# Properties predicted by machine learning for known or invented materials

| Crystal | Theory | Remark | Ideal work of separation [J m⁻²] |
|---|---|---|---|
| film of Ir (111) on WSi₂ (001) | ML-r²SCAN+rVV10 | this method failed a lab check | 5.0 |
| film of Al (111) on La₂SiO₅ (1̄01) | ML-r²SCAN+rVV10 | this method failed a lab check | 0.9 |
| film of Ti (0001) on ZnF₂ (100) | ML-r²SCAN+rVV10 | this method failed a lab check | 3.5 |
| film of La (001) on LaAlO₃ (101̄0) | ML-r²SCAN+rVV10 | this method failed a lab check | 1.5 |
| In(101) on SrMoO4(001) (scheelite structure) | ML-r²SCAN+rVV10 | this method failed a lab check | 0.4 |
| film of Cu (001) on MgF₂ (101) | ML-r²SCAN+rVV10 | this method failed a lab check | 0.5 |
| film of Ta (110) on Ti-ended Ti₅Si₃ (0001) | ML-r²SCAN+rVV10 | this method failed a lab check | 3.9 |
| film of Tl (0001) on LaScO₃ (001) | ML-r²SCAN+rVV10 | this method failed a lab check | 0.6 |
| Mo(110) on LiGaO2(100) (β-NaFeO2 structure) | ML-r²SCAN+rVV10 | this method failed a lab check | 2.5 |
| film of RuAl (110) on ZnF₂ (100) | ML-r²SCAN+rVV10 | this method failed a lab check | 1.0 |
| film of Bi (0001) on TiSi-ended Ti₅Si₃ (101̄1) | ML-r²SCAN+rVV10 | this method failed a lab check | 1.5 |
| film of Pb (111) on PdCoO₂ (011̄2) | ML-r²SCAN+rVV10 | this method failed a lab check | 1.3 |
| film of TiN (001) on ScB₂ (101̄1) | ML-r²SCAN+rVV10 | this method failed a lab check | 1.8 |
| film of Li (110) on TaN-ended tungsten carbide-type TaN (101̄1) | ML-r²SCAN+rVV10 | this method failed a lab check | 2.2 |
| film of Ru (0001) on MoSi₂ (101) | ML-r²SCAN+rVV10 | this method failed a lab check | 4.7 |
| film of Ru (0001) on B-ended AlB₂ (0001) | ML-r²SCAN+rVV10 | this method failed a lab check | 4.7 |
| film of CuPd (110) on corundum-type Al₂O₃ (0001) | ML-r²SCAN+rVV10 | this method failed a lab check | 1.4 |
| film of Al (111) on SrHfO₃ (001) | ML-r²SCAN+rVV10 | this method failed a lab check | 1.3 |
| Be(0001) on OsO2(101) (rutile structure) | ML-r²SCAN+rVV10 | this method failed a lab check | 3.3 |
| film of RuAl (110) on α-cristobalite-type SiO₂ (101) | ML-r²SCAN+rVV10 | this method failed a lab check | 0.3 |
| film of Rh (111) on AlN (112̄0) | ML-r²SCAN+rVV10 | this method failed a lab check | 2.4 |
| film of Ti (0001) on RuO₂ (110) | ML-r²SCAN+rVV10 | this method failed a lab check | 6.0 |
| film of Ga (010) on BaO (110) | ML-r²SCAN+rVV10 | this method failed a lab check | 1.3 |
| film of Rh (001) on MoB (112) | ML-r²SCAN+rVV10 | this method failed a lab check | 5.1 |